# Approximate values from a learned model (not first-principles results)

According to ML-r2SCAN meta-GGA, a WN contact to AlGaSb2(001) has an interface energy of -1.38 J/m².
At the ML-r2SCAN meta-GGA level, Lu3GaO6 in R-3 shows a mean lattice thermal conductivity with one isotope of each element at 300 K by the Boltzmann equation in r2SCAN of 10.6 W/(m K).
At the ML-DFT (PBEsol) level, Pd2GaIn2Zn2Sr3 in Immm shows a bulk modulus of 50.2 GPa.
At the ML-r2SCAN meta-GGA level, KSnBi in Imm2 (remark: without LO-TO splitting) shows a highest zone-center phonon of 150 cm-1.
According to ML-r²SCAN+rVV10, the Ir(110)–ZrS3 monolayer interface has a unrelaxed work of separation of 3.42 J/m².
According to ML-r2SCAN meta-GGA, AuMgBa in Pnma has an estimated band gap of 0.00 eV.
According to ML-r2SCAN meta-GGA, the (011) surface of CaSmSiO3N in P212121 (remark: 4f levels left out) has an ionization potential of 4.36 eV.
According to ML-HSE06 hybrid DFT, CoTiSc4GeSe4 in C2 has an estimated band gap of 0.22 eV.